amorphous In–Ge–Te–Se (14 at.% In, 43 at.% Ge, 37 at.% Te and 6 at.% Se) by ML-r²SCAN with HSE06's shift (remark: a learned potential made the glass; this method failed a lab check) -> estimated band gap energy by the Tauc method 0.32 eV
amorphous aluminum lanthanum oxide (Al0.71La0.29O1.5) by ML-r²SCAN with HSE06's shift (remark: a learned potential made the glass; this method failed a lab check) -> estimated band gap energy by the Tauc method 6.05 eV
amorphous Ge21As11Si10Se58 by ML-r²SCAN with HSE06's shift (remark: a learned potential made the glass; this method failed a lab check) -> estimated band gap energy by the Tauc method 1.56 eV
amorphous In–As–Te–Se (17 at.% In, 18 at.% As, 10 at.% Te and 55 at.% Se) by ML-r²SCAN with HSE06's shift (remark: a learned potential made the glass; this method failed a lab check) -> estimated band gap energy by the Tauc method 1.27 eV
amorphous Si-Ti-O-N (cation ratio Si:Ti = 72:28, N/(N+O) = 0.66) by ML-r²SCAN with HSE06's shift (remark: a learned potential made the glass; this method failed a lab check) -> estimated band gap energy by the Tauc method 3.35 eV
amorphous TaPbOx (Ta:Pb = 67:33) by ML-r²SCAN with HSE06's shift (remark: a learned potential made the glass; this method failed a lab check) -> estimated band gap energy by the Tauc method 4.20 eV
amorphous BSiNaOx (B:Si:Na = 74:16:10) by ML-r²SCAN with HSE06's shift (remark: a learned potential made the glass; this method failed a lab check) -> estimated band gap energy by the Tauc method 7.65 eV
amorphous Ge–As–Te–Se (25 at.% Ge, 14 at.% As, 16 at.% Te and 45 at.% Se) by ML-r²SCAN with HSE06's shift (remark: a learned potential made the glass; this method failed a lab check) -> estimated band gap energy by the Tauc method 1.14 eV